We used a machine-learned model to estimate what the named method would give for every value below; these are not calculations or measurements. Some random noise has been added.

The Eb (neutral defects, positive = bound) for a substitutional titanium impurity complexed with a substitutional molybdenum impurity in diamond cubic Si (Fd3̄m), according to ML-estimated HSE06 hybrid DFT, is 2.1 eV.
Our ML-estimated HSE06 hybrid DFT estimate of the E_bind for neutral pair from neutral constituents (positive if bound) for a complex of interstitial aluminum and aluminum replacing silicon in zinc-blende Si0.5Ge0.5 (alloy in an ordered configuration) is 1.85 eV.
As for the vacancy-dopant cluster N3GaV in germanium (remark: all defects neutral), the total binding energy with ML-estimated HSE06 hybrid DFT comes out at 5.7 eV.
The ML-estimated HSE06 hybrid DFT functional places the total binding energy for the dopant-decorated vacancy BeSnV in diamond cubic Si (Fd-3m) (remark: all defects neutral) at 3.0 eV.
The ML-estimated HSE06 hybrid DFT binding energy of the complex (> 0 is attractive) for neutral defects for O on Ge's site next to interstitial O in diamond-cubic Ge (Fd-3m) is about 1.9 eV.
Note on Na on Ge's site next to interstitial Ru in diamond-cubic Ge (Fd-3m): binding energy (positive if they attract) (between neutral defects) with ML-estimated HSE06 hybrid DFT is about 2.7 eV.
For the Ti interstitial paired with the F interstitial ($\mathrm{Ti_{i}}$–$\mathrm{F_{i}}$) in Si, ML-estimated HSE06 hybrid DFT gives the binding energy E$_{b}$ (> 0 is attractive) for neutral defects as 1.16 eV.
The total binding energy (energy released on assembling the neutral cluster from isolated neutral defects) that ML-estimated HSE06 hybrid DFT assigns to the dopant-decorated vacancy ZnSeV in diamond-cubic Ge (Fd-3m) is 3.2 eV.
Density functional theory with ML-estimated HSE06 hybrid DFT puts the E_bind for neutral pair from neutral constituents (energy released on pairing) for Ag_Si–W_Si in zincblende GeSi (modeled as an ordered alloy) at 0.6 eV.
The binding energy E_b for neutral pair from neutral constituents (positive means attraction) that ML-estimated HSE06 hybrid DFT assigns to Mn replacing Si next to vanadium replacing Si in zinc-blende Si0.5Ge0.5 (alloy with ordered site occupancy) is 1.6 eV.
Result for the gold-boron pair (Auᵢ–Bᵢ) in zinc-blende SiGe (an ordered alloy), ML-estimated HSE06 hybrid DFT level, E_bind (positive = bound) for neutral defects: about 1.9 eV.
As for interstitial N trapped by the vacancy-centred Zn3V cluster in diamond-cubic Ge (Fd-3m), the trap binding energy (last interstitial only, all species neutral, positive if trapped) with ML-estimated HSE06 hybrid DFT comes out at 3.9 eV.
This section concerns an extra Zn atom between lattice sites added to a monovacancy with three Te substituted in its first shell in diamond cubic Si (Fd-3m), whose neutral-interstitial binding energy in ML-estimated HSE06 hybrid DFT is about 2.1 eV.
According to ML-estimated HSE06 hybrid DFT, the pairing energy (> 0 is attractive) for neutral defects for Se(Si)-Mn(i) in zinc-blende Si0.5Ge0.5 (compositionally ordered alloy) equals 0.43 eV.
